LiCr2B2 in Immm was studied in ML-r²SCAN, where its atomization energy per atom equals 4.36 eV per atom.
Within ML-r2SCAN+rVV10 shifted to the HSE06 gap, C12F12Ag3Al8 in P-1 is found to have an α_dir(589 nm) of 1.0 per μm.
AlInNi2Ca in P4/nmm was studied in ML-r²SCAN, where its mean sound speed equals 2.30 km/s.
Within ML-r2SCAN+rVV10, RhGe3Te4 in Imm2 is found to have a solar absorptance of an opaque sample of 34.6 %.